Estimated by a model fitted to DFT

formula & case & functional & pairing energy (isolated defects minus complex) for neutral defects [eV] \\
\hline
4H-carborundum & Na$_{i}$–C$_{Si}$ center & surrogate HSE06 & 0.41 \\